# Neural-network predictions (not calculations)

| compound | symmetry | case | method | ionization energy [eV] |
|---|---|---|---|---|
| Sr3GaGeSbO8 | R3 | (02-21) surface | ML-r2SCAN meta-GGA | 4.75 |
| NaCoVO4 | Pnma | (110) surface | ML-r2SCAN+U+rVV10 | 6.19 |
| LiScSeS | C2/m | (312̄) facet | ML-r2SCAN+D4 | 5.53 |
| Mg₃FeTaO₇ | I4mm | (100) facet | ML-r2SCAN+U | 5.59 |